Properties predicted by machine learning for possibly hypothetical materials:

When KCa2AlSe4 [Pmn21] is calculated with ML-DFT-r2SCAN, the static dielectric constant is 9.2.
We ran ML-r2SCAN+rVV10 on the monolayer ZrS$_{2}$/NiAl(110) interface and found that its unrelaxed work of separation is 0.89 J/m².
We ran ML-DFT-r2SCAN on TaCO4 [R-3] (remark: without LO-TO splitting) and found that its highest zone-center phonon frequency is 1480 cm-1.
When a-Ti$_{22.1}$Si$_{7.5}$Bi$_{4.4}$O$_{65.9}$ is calculated with ML-r2SCAN+rVV10 (remark: a learned potential made the glass), the Young's modulus is 92 GPa.